| formula | space group | case | theory | remark | result |
|---|---|---|---|---|---|
| Ba5Ge8O21 | C2/c | neutral Vac(O) center, in the oxygen-rich limit | ML-r2SCAN | - | defect formation energy 2.90 eV |
| Hf4Co4Si7 | I4/mmm | - | ML-r2SCAN | without LO-TO splitting | ω_max(Γ) 477 cm-1 |
| Nb | Im-3m | isolated Al solute atom | ML-r2SCAN | - | solution energy E_sol (elemental solute reference) -0.75 eV |
| melt-quenched amorphous Ag30Se62Te8 | - | - | ML-r2SCAN+rVV10 | a learned potential made the glass | ρ 6.18 g/cc |
| Y0.7La0.3O1.5 on top of GaN | - | - | ML-r2SCAN with hybrid band edges | a learned potential made the glass; this method failed a lab check | conduction band discontinuity (Y0.7La0.3O1.5 relative to GaN) 1.52 eV |
| TiSi2 contact on diamond(110) | - | - | ML-r2SCAN | - | interface energy 3.48 J/m^2 |
| Be2NiNb2O8 | C2/c | - | ML-r2SCAN+U | - | ΔEf -2.69 eV/atom |
| β-Al0.5In0.25Ga1.25O3/β-AlGaO3 heterostructure, strained to β-Al0.75Ga1.25O3 (010) | - | - | an ML model of a dielectric-dependent hybrid + SOC | this method failed a lab check | conduction band offset Ec(β-AlGaO3) − Ec(β-Al0.5In0.25Ga1.25O3) 0.95 eV |
| melt-quenched amorphous Ta0.84Ti0.12Ba0.04O2.38 | - | - | ML-r2SCAN with HSE06's shift | a learned potential made the glass; this method failed a lab check | predicted Tauc band gap 4.50 eV |
| amorphous La54Zr35Sc11 oxide | - | - | ML-r2SCAN+rVV10 | a learned potential made the glass | energy of formation from the elements -3.73 eV/atom |
| amorphous C95Ti3N2 at 3.268 g/cm³ | - | - | ML-r2SCAN+rVV10 | a learned potential made the glass | Young's modulus E 709 GPa |
| amorphous La74Te26 oxide | - | - | ML-r2SCAN+rVV10 | a learned potential made the glass | energy of formation from the elements -2.98 eV/atom |
| Y2OSe2 | P21/c | O(Se) center | ML-r2SCAN with HSE06 band edges | further charges may be stable | trap level Et − Ev (0/+) 0.14 eV |
| Ti3FeRu2P3 | Amm2 | - | ML-r2SCAN+rVV10 | - | predicted Eg 0.00 eV |
| ordered Sn0.25Ge0.75O2 | Immm | Ni(Sn) center | ML-HSE06 | further charges may be stable | trap level Et − Ev (-/0) 1.15 eV |
| BaAl2O4 | C2 | - | ML-r2SCAN+rVV10 | - | static εr 10.6 |